At the ML-r²SCAN+U level, CuU2Sn2O10(OH)2·6H2O (P-1) shows a predicted energy band gap of 2.44 eV.